Machine-learning estimates, not calculations

## Cmcm ScSi(111) on I4/mmm MoSi2(101)
estimated r²SCAN+rVV10 results
work of separation (WoS): 2.69 J/m²

## P63/mmc BN(0001) on P4/nmm LaOF(001)
estimated r²SCAN+rVV10 results
work of separation (WoS): 0.27 J/m²

## hexagonal NbB2(0001) with an α-Ti3SiC2(0001) overlayer
estimated r²SCAN+rVV10 results
work of separation (WoS): 7.35 J/m²

## orthorhombic Sr3As4(110) with a cubic HfW2(100) overlayer
estimated r²SCAN+rVV10 results
remark: this method failed a lab check: work of separation
work of separation (WoS): 2.94 J/m²

## hexagonal Si3N4(0001) with a hexagonal LaGa2(0001) overlayer
estimated r²SCAN+rVV10 results
remark: this method failed a lab check: work of separation
work of separation (WoS): 3.33 J/m²

## cubic BP(111)B with a trigonal TiTe2(0001) overlayer
estimated r²SCAN+rVV10 results
remark: this method failed a lab check: work of separation
work of separation (WoS): 0.38 J/m²

## SiC(110) [F-43m] with a rhombohedral RbNdSe2(0001) overlayer
estimated r²SCAN+rVV10 results
work of separation (WoS): 0.41 J/m²

## cubic SrTl(111) with a trigonal Ni2In3(0001) overlayer
estimated r²SCAN+rVV10 results
work of separation (WoS): 1.8 J/m²

## Pnnm CrB4(101) on Fm-3m ScSe(100)
estimated r²SCAN+rVV10 results
work of separation (WoS): 2.01 J/m²

## rhombohedral RbLaO2(0001) with a 4H SiC(0001)A overlayer
estimated r²SCAN+rVV10 results
work of separation (WoS): 0.39 J/m²

## body-centered cubic W(111) with a trigonal Ag2F(10-10) overlayer
estimated r²SCAN+rVV10 results
work of separation (WoS): 2.96 J/m²

## TiAl(101)/Sr-ended SrHfO3(101) (orthorhombic perovskite type) interface
estimated r²SCAN+rVV10 results
remark: this method failed a lab check: a work of adhesion's change between two substrates
interfacial cleavage energy: 1.1 J/m²